Machine-learning estimates, not calculations

| Compound | Method | Remark | Work of separation [J m⁻²] |
|---|---|---|---|
| orthorhombic CaH2 (001) with a hexagonal InN (10-10) overlayer | ML-predicted r²SCAN+rVV10 | - | 1.81 |
| tetragonal LuVO4 (110) with a cubic RbBr (100) overlayer | ML-predicted r²SCAN+rVV10 | - | 0.24 |
| rhombohedral KErTe2 (10-11) with a hexagonal C (0001) overlayer | ML-predicted r²SCAN+rVV10 | this method failed a lab check: work of separation | 0.23 |
| rock salt-structured NaCl (001)/Ag (001) interface | ML-predicted r²SCAN+rVV10 | this method failed a lab check: a work of adhesion's change between two substrates | 0.39 |
| Sr(001) on SnO2(101) (rutile structure) | ML-predicted r²SCAN+rVV10 | this method failed a lab check: a work of adhesion's change between two substrates | 2.96 |
| P63/mmc Lu(10-11) on I41/amd YVO4(100) | ML-predicted r²SCAN+rVV10 | this method failed a lab check: work of separation | 2.6 |
| orthorhombic LaGaO3 (100) with a cubic HfW2 (110) overlayer | ML-predicted r²SCAN+rVV10 | this method failed a lab check: work of separation | 3.17 |
| orthorhombic FeAs2 (101) with a cubic TiRu (100) overlayer | ML-predicted r²SCAN+rVV10 | this method failed a lab check: work of separation | 4 |
| hexagonal Ti2AlN (0001) with a cubic YSe (100) overlayer | ML-predicted r²SCAN+rVV10 | - | 2.17 |
| antifluorite-structured Na2O (110)/Pt3Sn (111) interface | ML-predicted r²SCAN+rVV10 | this method failed a lab check: a work of adhesion's change between two substrates | 1.16 |
| rutile-structured RuO2 (110)/CuPd (110) interface | ML-predicted r²SCAN+rVV10 | this method has passed no lab check, and failed one on pairs that react | 1.79 |
| orthorhombic K2SO4 (100) with a cubic Ba2MgWO6 (111) overlayer | ML-predicted r²SCAN+rVV10 | - | 1 |
| cubic NiAl (110) with a cubic Ta3Al2C (110) overlayer | ML-predicted r²SCAN+rVV10 | - | 3.47 |
| CuAl2-structured Ta2Si (112)/Sr (111) interface | ML-predicted r²SCAN+rVV10 | this method has passed no lab check, and failed one on pairs that react | 1.91 |
| cubic LaCd (111) with a trigonal Ta2C (0001) overlayer | ML-predicted r²SCAN+rVV10 | - | 2.8 |
| Au(111) on VSi2(11−21) (C40 structure) | ML-predicted r²SCAN+rVV10 | this method has passed no lab check, and failed one on pairs that react | 2.61 |
| P-3m1 Pr2O2S(01-11) on Pnnm In4Se3(100) | ML-predicted r²SCAN+rVV10 | - | 0.73 |
| tetragonal YSi2 (101) with an orthorhombic Ag3Sn (021) overlayer | ML-predicted r²SCAN+rVV10 | - | 1.79 |
| orthorhombic SrCaSi (100) with a cubic Si (111) overlayer | ML-predicted r²SCAN+rVV10 | - | 1.75 |
| cubic V3Sb (111) with a cubic LaH2 (111) overlayer | ML-predicted r²SCAN+rVV10 | - | 2.48 |
| cubic CsPbBr3 (100) with a cubic GaAs (110) overlayer | ML-predicted r²SCAN+rVV10 | - | 0.51 |
| rhombohedral CsICl2 (11-20) with a cubic Cu (111) overlayer | ML-predicted r²SCAN+rVV10 | this method failed a lab check: work of separation | 1.37 |
| tetragonal CaZnF4 (001) with an orthorhombic Bi2SiO5 (100) overlayer | ML-predicted r²SCAN+rVV10 | - | 1.69 |
| orthorhombic Ag2O3 (010) with a tetragonal VNi3 (001) overlayer | ML-predicted r²SCAN+rVV10 | this method failed a lab check: work of separation | 8.03 |
| hexagonal NbB2 (10-11) with a cubic RuAl (100) overlayer | ML-predicted r²SCAN+rVV10 | - | 5.05 |
| P63/m Ti3Se4(11-20) on R-3m Sb2Te3(0001) | ML-predicted r²SCAN+rVV10 | this method failed a lab check: work of separation | 0.2 |
| hexagonal Mo2GaC (0001) with a cubic VRh3 (111) overlayer | ML-predicted r²SCAN+rVV10 | - | 5.48 |
| Pm-3m LaCd(110) on P4/mmm FePt(001) | ML-predicted r²SCAN+rVV10 | - | 3.21 |
| tetragonal CuGaSe2 (110) with a hexagonal CaP (10-10) overlayer | ML-predicted r²SCAN+rVV10 | - | 1.21 |
| Fm-3m NdSe(100) on P21/c Ba2Bi2O5(011) | ML-predicted r²SCAN+rVV10 | this method failed a lab check: work of separation | 1.12 |
| tetragonal TiAl3 (112) with a cubic Pt (100) overlayer | ML-predicted r²SCAN+rVV10 | - | 5.33 |
| trigonal CaCd2As2 (10-11) with an orthorhombic Pd7Se4 (010) overlayer | ML-predicted r²SCAN+rVV10 | this method failed a lab check: work of separation | 1.32 |